# A fitted model's guesses for known or invented materials

When Au(111) on PtSi(111) (MnP structure) is calculated with ML-r2SCAN+rVV10 (remark: this method failed a lab check), the work of separation is 2.25 J/m².

We ran ML-r2SCAN+rVV10 on rhenium(0001)/gallium telluride monolayer and found that its unrelaxed work of separation is 1.16 J/m².

We ran ML-r2SCAN+U on AlMn3Ca4O10 (Pm) and found that its hole mass is 1.95 m_e.

We ran ML-r²SCAN on Sr2Zn3AuGa4 (P-4m2) and found that its bulk modulus is 63 GPa.

When IrScYO6 (P-31c) is calculated with ML-r²SCAN, the hole mass is 3.7 m_e.

When hexagonal titanium silicon carbide (0001)/tetragonal Ba2OTe(001) is calculated with ML-r2SCAN+rVV10 with HSE06 band edges (remark: this method failed a lab check), the electron barrier is -0.22 eV.

When the (10-10) surface of SrGaSiH (P3m1) (from the bulk band edges) is calculated with ML-HSE06, the ionization potential is 3.63 eV.

When AlAs0.6875Sb0.3125/In0.875Al0.125P on InP(001) is calculated with ML-HSE06 + spin-orbit coupling (remark: this method failed a lab check), the hole barrier from the first layer into the second is 0.39 eV.

When amorphous InSiAsS (atomic ratio In:Si:As:S = 11:9:28:52) is calculated with ML-r2SCAN+D3 (remark: a learned potential made the glass), the estimated gap without tail states is 1.96 eV.

We ran ML-r²SCAN on amorphous GeSiSbS (atomic ratio Ge:Si:Sb:S = 16:13:23:48) (remark: a learned potential made the glass) and found that its static dielectric constant is 13.6.

We ran ML-r2SCAN with HSE06 band edges on antisite Sr on the In sublattice (SrIn) in TaInSr2O6 (C2/m) (at the defect's most favorable μ limit) (remark: further charges may be stable) and found that its formation energy with Fermi level in mid gap is 0.25 eV.

We ran ML-r2SCAN with HSE06's shift on amorphous Si–B–Zr–Al–O–N (16.9 at.% Si, 10.5 at.% B, 7.7 at.% Zr, 5.2 at.% Al, 33.4 at.% O and 26.3 at.% N) (remark: a learned potential made the glass; this method failed a lab check) and found that its estimated Tauc gap is 3.87 eV.

When BiPd2Hf2 (P4/mbm) is calculated with ML-r²SCAN, the shear modulus is 39.4 GPa.

When Ti2SnO6 (P42/mnm) is calculated with ML-r2SCAN+U (remark: without LO-TO splitting), the top optical phonon is 803 cm⁻¹.

When an In0.375Ga0.625As0.8125Sb0.1875/HgMgSe (Hg fraction 0.25) heterostructure (substrate: Hg0.25Mg0.75Se(001)) is calculated with ML-HSE06 + spin-orbit coupling (remark: this method failed a lab check), the electron barrier from the first layer into the second is 0.34 eV.

When CuPdCa2Ge4 (Amm2) is calculated with ML-r²SCAN, the shear modulus is 31.4 GPa.